The following values are all machine-learning estimates of the named functional's results, rather than calculations or measurements. Some random noise has been added.

For an extra Mo atom between lattice sites in the first coordination shell of substitutional Ag on the Si site in ZrSiO4 (I41/amd) (remark: all defects neutral), the defect-pair binding energy expected from estimated HSE06 is 7.6 eV.
In the case of Cl at an interstitial site and an interstitial Au atom in adjacent positions in the bulk 2H-WS2 lattice (remark: all defects neutral), the binding energy from estimated HSE06 is 1.3 eV.
The estimated HSE06 number for the binding energy (separated minus paired, all defects neutral) of a pair of adjacent defects in anatase TiO2 comprising the N_O substitutional defect and Ni at an interstitial site is 3.25 eV.
The estimated HSE06 value of the pairwise binding energy for substitutional F on the Sb site adjacent to interstitial Li in zinc-blende GaSb (remark: all defects neutral) is 0.9 eV.
Estimated HSE06 | As on the Ga sublattice in the first coordination shell of As on the Ga sublattice in zinc-blende GaP (remark: all defects neutral) | binding energy | about 0.84 eV
Next is the 1NN complex of a vacancy left by a missing La atom with Mo at an interstitial site in hexagonal La2O3, where estimated HSE06 puts the binding energy (neutral pair relative to its separate neutral parts, positive if bound) at about 6.93 eV.
Within estimated HSE06, the binding energy (drop in energy from two distant neutral defects to one neutral pair) for the nearest-neighbour pair of a single B interstitial and the Cl_i defect in ZrO2 (P21/c) comes to 4.30 eV.
The short answer is that the estimated HSE06 defect-pair binding energy (all species neutral, positive for attraction) for the first-neighbour pair formed by one O atom in place of a host Te atom and Br on the Te sublattice in CdTe (F-43m) is about 0.2 eV.
This section concerns a defect pair in GeO2 (P42/mnm) with an extra vanadium atom between lattice sites next to an interstitial Cu atom, whose defect binding energy (pair and separate parts all uncharged, positive means bound) in estimated HSE06 is 0.38 eV.
For an interstitial Zn atom adjacent to substitutional Re on the Al site in θ-Al2O3 (remark: all defects neutral), the pairwise binding energy expected from estimated HSE06 is about 0.5 eV.
Applied to a single P atom replacing Si immediately neighbouring Cl occupying one C site in 4H-SiC, estimated HSE06 gives the complex binding energy (sum of the two neutral formation energies minus that of the neutral pair) as 1.54 eV.
